Surrogate-model predictions

4H-SiC, Sn_C-F_C | ML-estimated DFT-HSE06 (remark: shallow levels aren't counted) | transition level ε(+/0) measured from the VBM: 2.7 eV